Crystal  Space group  Method  Imaginary relative permittivity (2nk) at 633 nm
Ba4BiGa  C2/m, No. 12  ML-r2SCAN  9.8
MgSb2Zn6  Immm, No. 71  ML-r2SCAN  31.4
Y2Ag2Al  Immm  ML-r2SCAN  11.6
CoRh2Ru  Pmmm, No. 47  ML-r2SCAN  38.1
BaAg2Ga2  I4/mmm  ML-r2SCAN  17.1
Al3Cu2Ti2Zr  Pma2, No. 28  ML-r2SCAN  19.0
Al2Sb  C2/m  ML-r2SCAN  31.7
CaS2Zr  P4/mmm, No. 123  ML-r2SCAN  2.7